ZrCoHg₂O₆ in P2₁/c, #14 by ML-r2SCAN+U → phonon contribution to the Helmholtz free energy (T = 50 K) 58.0 meV/atom
Zn₈Ge in I4/mmm, #139 by ML-DFT-r2SCAN → phonon contribution to the Helmholtz free energy (T = 50 K) 20.3 meV/atom
Mg2Mn5Sb6F26 in P21212 by ML-r2SCAN+U → phonon contribution to the Helmholtz free energy (T = 50 K) 44.0 meV/atom
CaMn3O7 in R-3 by ML-r2SCAN+U → phonon contribution to the Helmholtz free energy (T = 50 K) 78.3 meV/atom
MnBiTeO₆ in P2₁/c, #14 by ML-r2SCAN+U → phonon contribution to the Helmholtz free energy (T = 50 K) 66.6 meV/atom
Ni₅YAs₂ in R3̄m, #166 by ML-DFT-r2SCAN → phonon contribution to the Helmholtz free energy (T = 50 K) 32.0 meV/atom
Ga₃CuSb₂Te₂ in P4̄m2, #115 by ML-r2SCAN+rVV10 → phonon contribution to the Helmholtz free energy (T = 50 K) 24.8 meV/atom
nickel monosilicide in C2/m, #12 by ML-DFT-r2SCAN → phonon contribution to the Helmholtz free energy (T = 50 K) 47.6 meV/atom